Estimates from a network trained on simulations for real and hypothetical materials (not first-principles results).

With ML-DFT-r2SCAN, we obtain for LaMnN2 (Pmc2_1, no. 26) a shear modulus of 69 GPa. With ML-DFT-r2SCAN, we obtain for Mg4Ag4Zn3 (I4/mmm, no. 139) a shear modulus of 26.9 GPa.